Surrogate-model predictions

alpha-aluminum oxide, carbon-on-aluminum substitution complexed with a beryllium-on-aluminum substitution (CAl–BeAl) | estimated DFT-HSE06 | association energy for (Be_Al–C_Al)^{-5} from Be_Al^{-1} + C_Al^{-3} + e⁻ (energy cost of separating the pair): -0.29 eV